Machine-learning estimates, not calculations

bixbyite Sc2O3, Al at a site normally held by Sc as a nearest neighbour of the Cl_i defect / ML-predicted HSE06 / binding energy associated with Al_Sc(0) + Cl_i(0) → Al_Sc–Cl_i(0): 0.7 eV
θ-Al2O3, +1 state of As interstitial / surrogate r2SCAN / migration barrier: 0.5 eV
rhombohedral LaAlO3, Co_i-Co_i complex / surrogate HSE06 (remark: shallow levels aren't counted) / transition level above valence band (+6/+4): 0.68 eV
3C-SiC, Al_Si-Be_C pair / ML-HSE06 (remark: shallow levels aren't counted) / ε(-1/-2) − E_V: 1.77 eV
Hf0.5Zr0.5O2 in hafnia's polar orthorhombic form, with Hf and Zr in alternate (001) planes, B on Hf's site next to Ba on Zr's site / estimated HSE06 / binding energy (attraction positive) for B_Hf(0) + Ba_Zr(+1) → B_Hf–Ba_Zr(+1): 2.19 eV
InGaZnO4 in P2/m, Sr on Zn's site next to a vacancy of Ga, an ordered alloy / ML-HSE06 (remark: shallow levels aren't counted) / transition level above valence band (0/-3): 1.81 eV
monoclinic HfO2 in P21/c, nearest-neighbour pair of a single La atom replacing Hf and a single N interstitial / estimated HSE06 / charge-neutral pair binding energy: 2.55 eV
fluorite-type CoSi2, Al_Si + V_Si complex / ML-estimated r2SCAN / rate-limiting migration barrier: 2.01 eV
β-Si3N4, complex of a vacancy on the nitrogen site and a beryllium atom at an interstitial site / surrogate HSE06 (remark: shallow levels aren't counted) / transition level above valence band (-2/-3): 5.43 eV
wurtzite GaN, single As atom replacing N paired with substitutional Te on the N site at nearest-neighbour distance / ML-HSE06 / binding energy of the pair in charge state +1: 0.07 eV
anatase TiO2, K_Ti substitutional defect paired with an extra K atom between lattice sites at nearest-neighbour distance / surrogate HSE06 (remark: shallow levels aren't counted) / transition level above valence band (0/-2): 1.64 eV
zinc-blende ZnS, Sb on interstitial sites carrying total charge 0 / ML-predicted r2SCAN / diffusion barrier: 0.65 eV